Provenance: each value below was estimated by a machine-learned model emulating the named method, and none was calculated or measured. Some random noise has been added.

Estimated HSE06 interstitial detachment energy (cost of moving the added interstitial far from the cluster, all species neutral) for the SeV cluster in Si (Fd-3m) with a single Na interstitial attached: about 2.5 eV.
In estimated r2SCAN, the relaxed work of separation (impurity left on the energetically preferred surface) associated with the Bi(0001)/rock salt-type MgO(001) stack with Zr at 5.7 atoms per nm² between the layers (remark: not checked against measurements) is 0.1 J/m2.
Estimated HSE06 pair binding energy (neutral charge states, negative if unbound) for rutile SnO2 with Cl on the O sublattice sitting right next to an interstitial O atom: 1.2 eV.
The entry for a single Cd atom replacing Si as a nearest neighbour of the Ru_i defect in SiGe, ordered as zinc blende (the real alloy is random) records the estimated HSE06 pair dissociation energy (energy needed to split the neutral pair into isolated neutral defects) as 2.2 eV.
The neutral-pair binding energy obtained with estimated HSE06 for the Sr-on-La substitution next to Pt substituting for La in hexagonal La2O3 is 0.2 eV.
In estimated HSE06, the interstitial trapping energy associated with the Nb_i defect added to a single InV defect in Si (Fd-3m) (remark: all defects neutral) is about 2.5 eV.
This section concerns the 1NN complex of Cu at a site normally held by Al with a vacancy on the Al sublattice in AlAs (F-43m), whose defect-pair binding energy (all species neutral, positive for attraction) in estimated HSE06 is about 0.4 eV.
For Hf on the Ge sublattice immediately neighbouring interstitial Au in SiGe, ordered as zinc blende (the real alloy is random) (remark: all defects neutral), the estimated HSE06 pair binding energy is about 2.9 eV.
Density functional theory with estimated r2SCAN+rVV10 puts the interfacial work of separation (both surfaces relaxed, impurity retained by the one that binds it more strongly) for In(101) on Al-ended 211 MAX-type Ta2AlC(0001) with P impurities at 2.0e14 cm⁻² between them (remark: this method has passed no lab check, and failed one on pairs that react) at 1.4 J/m².
Based on estimated r2SCAN, the interface segregation energy (referenced to the dopant inside the semiconductor, negative if the best interface site attracts it) for an extra F atom between lattice sites at the junction of YNi and Si(001) (remark: an idealized interface) is estimated at about -2.1 eV.
As for the Mo interstitial in the first coordination shell of interstitial Nb in silicon, the pair binding strength (energy by which the neutral pair lies below its separate neutral constituents) with estimated HSE06 comes out at 0.9 eV.
